Please note that all values here are machine-learned estimates of the indicated method's results, not actual calculations or measurements. Some random noise has been added.

For the interface between rhodium(111) and strontium orthotitanate (001) containing 10.7 atoms of H per square nanometre (remark: not checked against measurements), we find the ML-r2SCAN meta-GGA work of separation (relaxed separated slabs minus the joined interface, per unit area, with the impurity on its preferred side) to be 0.8 J/m2.
For nickel(111) on zirconium nitride (110) with 13.5 S atoms per square nanometre where the two meet (remark: not checked against measurements), ML-r2SCAN meta-GGA gives the impurity-modified work of separation as 2.04 J/m2.
The relaxed film-substrate work of separation that ML-r2SCAN meta-GGA assigns to the thallium(0001)/rock salt-type tantalum nitride (110) interface with 7.3 N atoms per square nanometre (remark: not checked against measurements) is about 0.5 J/m2.
System: a film of cobalt(0001) on tantalum pentoxide (100) with S at 0.13 monolayer coverage at the interface (remark: this method failed a lab check: a work of adhesion's change between two substrates); functional: ML-r²SCAN+rVV10; relaxed separation energy per unit area: 0.4 J/m2.
In the case of platinum(111) on rutile-type germanium dioxide (101) with O at a coverage of 0.31 ML between them (remark: this method failed a lab check: a work of adhesion's change between two substrates), the separation energy per unit area (after relaxation, impurity kept on the side that minimizes the energy) from ML-r²SCAN+rVV10 is 0.99 J/m2.
In this work, the impurity-modified work of separation for copper(111) on hafnium germanate (001) with 4.3e14 C atoms per square centimetre where the two meet (remark: this method failed a lab check: a work of adhesion's change between two substrates) at the ML-r²SCAN+rVV10 level is about 0.82 J/m2.
Within the ML-r2SCAN meta-GGA approximation, the work of separation (relaxed separated slabs minus the joined interface, per unit area, with the impurity on its preferred side) for zirconium carbide (001) covered first with 11.8 O atoms per square nanometre and then with indium(101) (remark: not checked against measurements) takes the value about 1.16 J/m2.
The ML-r2SCAN meta-GGA value of the work of separation after relaxation for Zr-terminated zirconium tin carbide (0001) coated with lead(111), with 0.43 ML of Mn at the boundary (remark: not checked against measurements) is 2.2 J/m2.
Applied to the tungsten(110)/N-terminated ε-TaN-type tantalum nitride (11-21) stack with C at a dose of 5.0e14 cm^-2 between the layers (remark: this method has passed no lab check, and failed one on pairs that react), ML-r²SCAN+rVV10 gives the relaxed separation work as about 3.5 J/m2.
ML-r²SCAN+rVV10 puts the relaxed work of separation for the Cu3Au(111)/iridium oxide (101) interface with a sheet density of 1.1e15 Al atoms per cm² (remark: this method has passed no lab check, and failed one on pairs that react) at 3.22 J/m2.
Question: For sodium(110) on Si-terminated cobalt monosilicide (111) with 8.3 Cl atoms per square nanometre trapped beneath the film (remark: not checked against measurements), what is the relaxed separation energy per unit area in ML-r2SCAN meta-GGA? Answer: 1.3 J/m2.
For reference, the ML-r2SCAN meta-GGA work of separation (relaxed separated slabs minus the joined interface, per unit area, with the impurity on its preferred side) for Sr-terminated strontium stannate (010) covered first with F at a coverage of 1/3 ML and then with palladium(001) (remark: not checked against measurements) is 0.97 J/m2.
Within ML-r²SCAN+rVV10, the relaxed separation energy per unit area for a layer of strontium(111) on a substrate of N-terminated ditantalum nitride (-12-11) with a sheet density of 9.8e14 B atoms per cm² sandwiched between them (remark: this method has passed no lab check, and failed one on pairs that react) comes to 3.2 J/m2.
At the ML-r²SCAN+rVV10 level, the relaxed work of separation (cost per unit area of detaching the film, with the impurity on the more favourable face) for iridium(001) in contact with sodium fluoride (001) across an interface containing 8.5 atoms/nm² of O (remark: this method failed a lab check: a work of adhesion's change between two substrates) is 0.6 J/m2.
The ML-r2SCAN meta-GGA data give the work of separation (relaxed separated slabs minus the joined interface, per unit area, with the impurity on its preferred side) for the tin(100)/lithium phosphate (110) junction incorporating Cl at a coverage of 1.17 ML (remark: not checked against measurements) as about 0.1 J/m2.
The ML-r²SCAN+rVV10 result for the relaxed work of separation of a layer of potassium(110) on a substrate of titanium carbide (110) with 12.6 atoms of O per square nanometre sandwiched between them (remark: this method has passed no lab check, and failed one on pairs that react) is about 1.8 J/m2.
